Estimated by a model fitted to DFT

Formula  Method  Remark  Work of separation [J/m²]
film of Pm-3m YbHg(100) on C2/c SrSiO$_3$(11-1)  ML-estimated r2SCAN+rVV10  this method failed a lab check: work of separation  1